Estimates, from a fitted model

ML-estimated Debye temperature [K]:
BrCl5 | 142
mercury bismuth selenide HgBi$_{4}$Se$_{7}$ (P$\bar{3}$m1) | 159
P4/nmm AuGe$_{2}$Pr | 253
Cmcm NdCr$_{2}$GeN | 377
DyCo₄B₄ | 582
niobium barium sulfide Nb$_{3}$BaS$_{6}$ | 312
Pna2$_{1}$ K$_{8}$SiSe$_{6}$ | 181
Zr$_{7}$Al$_{8}$Co$_{3}$ intermetallic | 433
Pm-3m Ru3GaC | 417
Ti$_{2}$SbSn$_{2}$NiP$_{2}$ | 318
indium silver zinc sulfide InAgZn$_{2}$S$_{4}$ | 266
LiSnRu2 | 370
P-6m2 TaBiSe2 | 149
LaAl$_{0.43}$Ni$_{4.57}$ intermetallic | 368
Mn$_{4}$FeRh$_{3}$ intermetallic | 370
PtGeP | 394
zirconium manganese nickel boride Zr$_{2}$MnNi$_{5}$B$_{2}$ | 414
Rb$_{8}$GeS$_{6}$ | 171
GdAl$_{2}$Pd intermetallic | 314
Ba$_{2}$Ca$_{2}$CuAs$_{2}$O$_{2}$ | 269
Cr2Ge0.99O0.01C | 466
nickel vanadium iron germanide Ni$_{0.0967}$V$_{0.145}$Fe$_{0.725}$Ge$_{0.3333}$ | 400
dysprosium manganese carbide DyMnC$_{2}$ (Amm2) | 482
Lu0.26Sc0.74CuSi | 445